Predictions of a model fitted to DFT (not calculations).

According to ML-r²SCAN, the Ge3SiZr4(001) surface [Pm, No. 6] has a vacuum work function of 3.74 eV.